ML estimates for real and hypothetical materials (not first-principles results)

glassy Te$_{0.54}$Ga$_{0.24}$Si$_{0.22}$ was studied in ML-r2SCAN+rVV10 (remark: a learned potential made the glass), where its formation energy equals -0.12 eV/atom. Within ML-r2SCAN+rVV10, glassy Si$_{0.74}$La$_{0.14}$K$_{0.12}$O$_{1.75}$ (remark: a learned potential made the glass) is found to have a formation energy of -3.07 eV/atom. amorphous Nb57Ti24Zr19 oxide was studied in ML-r2SCAN+rVV10 (remark: a learned potential made the glass), where its formation energy equals -3.09 eV/atom. Within ML-r2SCAN+rVV10, glassy tungsten trioxide (remark: a learned potential made the glass) is found to have a formation energy of -2.20 eV/atom. Within ML-r2SCAN+rVV10, glassy S$_{0.58}$Ge$_{0.27}$Te$_{0.15}$ (remark: a learned potential made the glass) is found to have a formation energy of -0.20 eV/atom. Al20.2Si14La7O38.8N20 glass was studied in ML-r2SCAN+rVV10 (remark: a learned potential made the glass), where its formation energy equals -2.55 eV/atom. Within ML-r2SCAN+rVV10, amorphous Co57Zr43 oxide (remark: a learned potential made the glass) is found to have a formation energy of -2.73 eV/atom. Within ML-r2SCAN+rVV10, glassy gallium magnesium boron oxynitride (Ga$_{0.7}$Mg$_{0.16}$B$_{0.14}$O$_{0.462}$N$_{0.638}$) (remark: a learned potential made the glass) is found to have a formation energy of -1.30 eV/atom. amorphous W82Ag18 oxide was studied in ML-r2SCAN+rVV10 (remark: a learned potential made the glass), where its formation energy equals -2.14 eV/atom. Within ML-r2SCAN+rVV10, amorphous Fe68Nb32 oxide (remark: a learned potential made the glass) is found to have a formation energy of -2.41 eV/atom. Within ML-r2SCAN, amorphous Co75B21Ge4 (remark: a learned potential made the glass) is found to have a formation energy of 0.03 eV/atom. amorphous Co66Ta14Zr20 was studied in ML-r2SCAN (remark: a learned potential made the glass), where its formation energy equals -0.03 eV/atom. Within ML-r2SCAN+rVV10, amorphous Ge34Ga18Te48 (remark: a learned potential made the glass) is found to have a formation energy of -0.06 eV/atom. Within ML-r2SCAN+rVV10, glassy Se$_{0.71}$N$_{0.29}$ (2.440 g/cm3) (remark: a learned potential made the glass) is found to have a formation energy of 0.24 eV/atom. Within ML-r2SCAN+rVV10, glassy Te$_{0.41}$Ge$_{0.3}$Se$_{0.17}$Nb$_{0.12}$ (remark: a learned potential made the glass) is found to have a formation energy of -0.14 eV/atom. glassy Si$_{0.43}$Zn$_{0.33}$Ga$_{0.17}$Al$_{0.07}$O$_{1.55}$ was studied in ML-r2SCAN+rVV10 (remark: a learned potential made the glass), where its formation energy equals -2.44 eV/atom.